AuMoPSe [R3m, #160] | ML-r2SCAN+rVV10 | density ρ: 9.01 g/cc
As2Au2BaSr [Pnnm, #58] | ML-r2SCAN | density ρ: 8.19 g/cc